Surrogate-model predictions

TaNi2 (110) (I4/mmm)/YRh2 (100) (Fd-3m) stack
functional: estimated r²SCAN+rVV10
separation work: 3.82 J m-2